| formula | symmetry | system | method | remark | result |
|---|---|---|---|---|---|
| RaSi2S5 | Pccn | - | ML-r2SCAN+rVV10 | - | average electron effective mass 0.92 mₑ |
| ZnS0.25Se0.25Te0.5/Hg0.3125Mg0.6875S0.875Te0.125 on GaAs(110) | - | - | ML-HSE06 + SOC | this method failed a lab check | valence band lineup (ZnS0.25Se0.25Te0.5 measured from Hg0.3125Mg0.6875S0.875Te0.125) 0.80 eV |
| crystalline MoV on amorphous HfO2 | - | - | ML-r²SCAN | a learned potential made the glass; this method failed a lab check | Φm,eff 3.93 eV |
| MgBe3Te4 | P-4m2 | - | ML-HSE06 with spin-orbit coupling where it matters | - | average electron effective mass 0.38 mₑ |
| Ni4B3 | C2/c | neutral B vacancy, B-rich | ML-r²SCAN | - | E_form 0.56 eV |
| P63/mmc CaIn2P2(0001) on R-3m YOF(0001) | - | - | ML-r2SCAN+rVV10 | this method failed a lab check | W_sep 0.44 J/m^2 |
| MgKP3O9 | P-6c2 | H(i) defect, growth conditions most conducive to defect formation | ML-r2SCAN with HSE06 band edges | further charges may be stable | defect formation energy at mid-gap 1.77 eV |
| PtSb on top of AlGaAs2(001) | - | - | ML-r2SCAN with HSE06 band edges | this method failed a lab check | electron injection barrier 1.02 eV |